Within ML-r2SCAN with spin–orbit coupling, orthorhombic SrTh6Ti9Pb10O41 [Pna21, #33] is found to have a VB spin splitting of 3.78 meV.